Machine-learning estimates, not calculations

tetragonal FeNi(101) on top of monoclinic TaAs2(10-1); ML-predicted r²SCAN+rVV10; work of separation 2.61 J/m²
cubic Co2MnGa(110) on top of trigonal BeF2(10-11); ML-predicted r²SCAN+rVV10 (remark: this method failed a lab check: work of separation); work of separation 0.6 J/m²
tetragonal Bi2O2Se(103) on top of hexagonal CaIn2P2(10-10); ML-predicted r²SCAN+rVV10; work of separation 0.69 J/m²
fcc Pt(111) on top of cementite-type Cr3C(001); ML-predicted r²SCAN+rVV10; work of separation 5.82 J/m²
fcc Cu(100) on top of tetragonal BaZrN2(001); ML-predicted r²SCAN+rVV10 (remark: this method failed a lab check: work of separation); work of separation 1.01 J/m²
Pm-3m TmAu(100) on I41/amd Sn(100); ML-predicted r²SCAN+rVV10; work of separation 2.34 J/m²
tetragonal Cs2HgO2(101) on top of tetragonal MgH2(100); ML-predicted r²SCAN+rVV10; work of separation 0.21 J/m²
trigonal Sb2Te(0001) on top of α-W(111); ML-predicted r²SCAN+rVV10; work of separation 2.96 J/m²
Pnma Cr3C2(001) on Pnma BaI2(101); ML-predicted r²SCAN+rVV10 (remark: this method failed a lab check: work of separation); work of separation 0.68 J/m²
tetragonal Nb3Si2(111) on top of cubic Pd16S7(110); ML-predicted r²SCAN+rVV10; work of separation 3.7 J/m²
Li3PO4(110)/NiAl(110) interface; ML-predicted r²SCAN+rVV10 (remark: this method failed a lab check: a work of adhesion's change between two substrates); work of separation 0.57 J/m²
cubic GaAs(111)B on top of cubic AlP(111)A; ML-predicted r²SCAN+rVV10; work of separation 2.64 J/m²